Surrogate-model predictions

Task: estimate the estimated r2SCAN+rVV10 result for the Nb2B3(111) (Cmcm)/Mo(111) (Im-3m) interface.
Answer: W_sep 3.98 J/m2

Task: estimate the estimated r2SCAN+rVV10 result for the Cr5B3(001) (I4/mcm)/BaHI(001) (P4/nmm) interface (remark: this method failed a lab check: work of separation).
Answer: W_sep 0.87 J/m2

Q: What does estimated r2SCAN+rVV10 give for the Na3Sb(0001) (P63/mmc)/AlSb(100) (F-43m) interface?
A: The W_sep is 0.79 J/m2.

Q: What does estimated r2SCAN+rVV10 give for Cmcm V2B3(010) on P63/mmc Os(10-11)?
A: The W_sep is 5.8 J/m2.

Task: estimate the estimated r2SCAN+rVV10 result for the Ru(10-11) (P63/mmc)/InGaP2(112) (P-4m2) [zincblende (110)] interface (remark: this method failed a lab check: work of separation).
Answer: W_sep 3.35 J/m2

Q: What does estimated r2SCAN+rVV10 give for the SrTl(110) (Pm-3m)/ZrCl2(0001) (R3m) interface (remark: this method failed a lab check: work of separation)?
A: The W_sep is 0.27 J/m2.

Task: estimate the estimated r2SCAN+rVV10 result for the W(111) (Im-3m)/Ti2AlC(0001) (P63/mmc) interface.
Answer: W_sep 4.32 J/m2

Task: estimate the estimated r2SCAN+rVV10 result for the Ru(10-10) (P63/mmc)/LaTe(100) (Fm-3m) interface.
Answer: W_sep 2.61 J/m2

Task: estimate the estimated r2SCAN+rVV10 result for the MgB4(101) (Pnma)/BaS(100) (Fm-3m) interface.
Answer: W_sep 1.33 J/m2

Task: estimate the estimated r2SCAN+rVV10 result for the Ti5Se4(110) (I4/m)/TaC(100) (Fm-3m) interface.
Answer: W_sep 1.12 J/m2

Task: estimate the estimated r2SCAN+rVV10 result for the Co(111) (Fm-3m)/Mg2NF(100) (I41/amd) interface (remark: this method failed a lab check: work of separation).
Answer: W_sep 1.56 J/m2

Task: estimate the estimated r2SCAN+rVV10 result for I41/amd WB(001) on R-3m RbTbSe2(10-14) (remark: this method failed a lab check: work of separation).
Answer: W_sep 0.86 J/m2